A fitted model's guesses for materials that may not exist (not first-principles results)

Ru4AsGe6 [I-42m] by ML-r²SCAN → cohesive energy 4.87 eV/atom
U2RuC2 [No. 139] by ML-r²SCAN → magnitude of the spin polarisation P at the Fermi energy 4.5 %